ML estimates (not first-principles results).

We ran ML-r2SCAN meta-GGA on SrRhGeH [P4/mmm] and found that its predicted band-gap energy is 0.00 eV.